InAgAs2O7 (Amm2) | ML-DFT-r2SCAN | predicted bandgap energy 1.4 eV
CuInCaSSe2 (Cmcm), Se-site vacancy (V_Se) | ML-r²SCAN+rVV10 with HSE06 band edges (remark: further charges may be stable) | E(0/+1) - E_VBM 0.7 eV
amorphous Sb40Si9In4Se47 | ML-r²SCAN with HSE06's shift (remark: a learned potential made the glass; this method failed a lab check) | predicted Tauc gap 0.8 eV
CoIrRh (P4/nmm) | ML-DFT-HSE06 | predicted bandgap energy 0.0 eV
Mg3AsN (Pm-3m) | ML-r²SCANh | predicted bandgap energy 2.6 eV
ScY3O6 (R-3c) | ML-DFT-r2SCAN | average lattice thermal conductivity κ_L at 300 K without isotope scattering (Boltzmann transport equation, r2SCAN) 11 W/mK
Fm-3m CoSi2(110) on Fm-3m CaO(100) | ML-r²SCAN+rVV10 with HSE06 band edges (remark: this method failed a lab check) | n-type Schottky barrier 2.7 eV
Zn5SeS4 (R3m) | ML-r²SCAN+rVV10 | average lattice thermal conductivity κ_L at 300 K without isotope scattering (Boltzmann transport equation, r2SCAN) 21 W/mK